Surrogate-model predictions

SnO, interstitially diffusing S, q = +2, tetragonal; surrogate r2SCAN; migration enthalpy: 1.06 eV
α-quartz SiO2, Al-on-Si substitution paired with Li substituting for Si at nearest-neighbour distance; estimated HSE06; fixed-charge binding energy for Al_Si(-1) + Li_Si(0) → Al_Si–Li_Si(-1): 1.17 eV
monoclinic HfO2, N on O's site next to interstitial N; ML-estimated HSE06 (remark: shallow levels aren't counted); energy of the +1/0 transition above the valence band top: 2.42 eV
HfZrO4 (Pc), first-neighbour pair formed by interstitial O and Sc at a site normally held by Hf, an ordered alloy; ML-predicted HSE06 (remark: shallow levels aren't counted); +1/-1 charge-state transition energy above the VBM: 1.23 eV
In2O3 (Ia-3), interstitially diffusing Ge in charge state +4, bixbyite; ML-predicted r2SCAN; migration barrier: 1.49 eV
wurtzite AlN, As on the Al sublattice adjacent to the Sb-on-Al substitution; surrogate HSE06 (remark: shallow levels aren't counted); +4/+2 thermodynamic level below the CBM: 3.69 eV
ZrO2 (P42/nmc), Cr_i in the +3 charge state, tetragonal; estimated r2SCAN; rate-limiting migration barrier: 2.4 eV
Sc2O3, substitutional Y on the Sc sublattice diffusing with a Sc vacancy in the -3 charge state, bixbyite; surrogate r2SCAN; diffusion barrier: 2.84 eV